Estimates, from a fitted model

For each compound: ML-estimated bulk modulus K [GPa]; ML-estimated Debye temperature [K]
Mg8N (magnesium nitride) | 48.9, 432
Re2Br0.75Cl4.25O4 | 12.5, 147
Zn0.99Mn0.01O (zinc manganese oxide) | 143, 422
Mg0.91Fe0.09O (magnesium iron oxide) | 164, 861
Bi16Te3 (bismuth telluride) | 36.1, 129
Cu1.68Mn0.32O2 (copper manganese oxide) | 122, 339
P63/m Ba3N3Sc | 46.9, 237
CaZnGe (calcium zinc germanide) | 57, 338
NiPt2 intermetallic | 247, 297
Ca4Si2H2O9 | 77, 527
SbS | 26.8, 202
CaCd2 intermetallic | 41.1, 221
NaLi5Si2Te2O13 | 84, 544
Fe71Ge29 | 140, 377
BaSr2H2O4 | 51, 299
Fe1.57Co0.43SiO4 | 142, 527
Ba0.92Sr0.08P3 | 40.0, 269
Rb2PbBr6 (rubidium lead bromide) | 12.8, 117
cubic CdSc2O4 (cadmium scandium oxide) (Fd-3m) | 168, 486
NaAl3P2S10 | 24.9, 289
Ru4Sm5 | 90, 195
NiHgO2 (nickel mercury oxide) | 97, 233
triclinic Pb2AuBr7 (lead gold bromide) (P-1) | 16.9, 106
Ba2FeIrAg6 intermetallic | 63, 166
tetragonal CeTiO4 (cerium titanium oxide) (I41/amd) | 185, 463
lanthanum dichloride | 36.0, 217
Al1.28ZnGa0.72O4 | 201, 667
Te(CoO2)2 | 92, 372
ZnAg2SO5 | 65, 232
NaRh0.67Co0.33Si2O6 | 106, 553
CsCS0.94O0.06N | 12.6, 130
Al2TeH2SeO9 | 53, 443